Machine-learning estimates, not calculations

1. wurtzite GaN (space group P63mc), vacancy of N next to interstitial Be: estimated HSE06 hybrid DFT binding energy (positive if they attract) (v_N(+1) + Be_i(+2) → v_N–Be_i(+3)) -0.49 eV
2. 4H-SiC (space group No. 186), vanadium interstitial defect next to a Cl dopant on a C site: ML-estimated HSE06 hybrid DFT (remark: shallow levels aren't counted) transition level above valence band (+2/+1) 2.08 eV
3. tetragonal ZrO2 (space group No. 137), Ge interstitial migration, tetragonal, neutral charge state: ML-r2SCAN meta-GGA migration barrier 1.21 eV
4. monoclinic ordered Hf0.5Zr0.5O2 (space group No. 7), W dopant on a Hf site next to a Be dopant on a Zr site, an ordered alloy: estimated HSE06 hybrid DFT binding energy (positive if they attract) (Be_Zr(-2) + W_Hf(-2) → Be_Zr–W_Hf(-4)) -0.21 eV
5. tetragonal SrTiO3, Cu dopant on a Ti site next to a Cl dopant on an O site: ML-HSE06 hybrid DFT (remark: shallow levels aren't counted) transition level above valence band (0/-1) 1.34 eV
6. rhombohedral LaAlO3 (space group No. 167), S dopant on an O site next to a Ba dopant on an Al site: ML-predicted HSE06 hybrid DFT binding energy (positive if they attract) (Ba_Al(+1) + S_O(+4) → Ba_Al–S_O(+5)) 2.42 eV
7. A-La2O3, Be interstitial defect next to a Sn dopant on a La site: ML-predicted HSE06 hybrid DFT binding energy (positive if they attract) (Fermi level at mid-gap) 0.34 eV
8. tetragonal TiO2 (space group No. 136), Ti-vacancy-assisted migration of Ti-site Ba, rutile, 6- charge state: ML-HSE06 hybrid DFT migration barrier 2.11 eV
9. GaAs, Ta dopant on a Ga site next to a N dopant on an As site: ML-HSE06 hybrid DFT binding energy (positive if they attract) (N_As(0) + Ta_Ga(+2) → N_As–Ta_Ga(+2)) -0.07 eV
10. cubic Y2O3, N dopant on an O site next to a C dopant on an O site: surrogate HSE06 hybrid DFT (remark: shallow levels aren't counted) transition level above valence band (+3/+1) 3.21 eV
11. h-BN, Mg dopant on a B site next to a C dopant on a B site: estimated HSE06 hybrid DFT binding energy (positive if they attract) (C_B(+1) + Mg_B(0) → C_B–Mg_B(+1)) 1.13 eV
12. β-Ga2O3 (space group C2/m), Sn on Ga's site next to Ta on Ga's site: surrogate HSE06 hybrid DFT (remark: shallow levels aren't counted) transition level above valence band (+3/+2) 2.99 eV
13. low quartz (SiO2), Nb dopant on a Si site next to a Ge dopant on a Si site: estimated HSE06 hybrid DFT binding energy (positive if they attract) (Ge_Si(-1) + Nb_Si(-1) → Ge_Si–Nb_Si(-2)) 0.03 eV
14. AlN, Al-vacancy-assisted migration of Al-site Sr, 4- charge state: ML-estimated HSE06 hybrid DFT migration barrier 2.98 eV
15. tetragonal GeO2, Na interstitial defect next to a Sb dopant on a Ge site: estimated HSE06 hybrid DFT (remark: shallow levels aren't counted) transition level below conduction band (+2/0) 0.1 eV
16. hexagonal WSe2 (space group No. 194), Hf interstitial migration, bulk 2H, 4+ charge state: estimated HSE06 hybrid DFT migration barrier 1.68 eV
17. theta-Al2O3 (space group No. 12), K dopant on an Al site next to a F dopant on an O site: ML-HSE06 hybrid DFT (remark: shallow levels aren't counted) transition level above valence band (+2/+1) 0.12 eV
18. tetragonal ZrSiO4 (space group No. 141), C interstitial migration, zircon-type, 2+ charge state: ML-estimated r2SCAN meta-GGA migration barrier 1.52 eV
19. fluorite CaF2, Ni interstitial defect next to an O dopant on a F site: ML-estimated HSE06 hybrid DFT binding energy (positive if they attract) (between neutral defects) 2.38 eV
20. BeO (space group P63mc), N migration by the interstitial mechanism, wurtzite, charge 0: estimated r2SCAN meta-GGA migration barrier 1.51 eV
21. monoclinic HfO2 (space group P21/c), interstitial Fe next to interstitial N: ML-HSE06 hybrid DFT binding energy (positive if they attract) (Fe_i(+3) + N_i(+3) → Fe_i–N_i(+6)) -1.55 eV
22. ZnTe, Fe interstitial defect next to a Ta dopant on a Zn site: ML-predicted HSE06 hybrid DFT (remark: shallow levels aren't counted) transition level above valence band (+2/+1) 0.52 eV
23. β-Si3N4, K interstitial defect next to a C interstitial defect: ML-predicted HSE06 hybrid DFT binding energy (positive if they attract) (C_i(0) + K_i(+1) → C_i–K_i(+1)) 0.7 eV
24. 2H-MoS2, F interstitial defect next to a C dopant on a S site: estimated HSE06 hybrid DFT binding energy (positive if they attract) (C_S(0) + F_i(-1) → C_S–F_i(-1)) 0.65 eV